Estimates from a network trained on simulations for known or invented materials (not simulated directly)

We ran ML-r2SCAN+rVV10 on osmium(0001) in contact with rutile-type tin dioxide (100) (remark: this method failed a lab check) and found that its work of separation is 2.21 J/m².
When Sr3Nd7Ga24CuPt7 (space group Immm) is calculated with ML-r2SCAN meta-GGA (remark: 4f levels left out), the estimated band gap is 0.00 eV.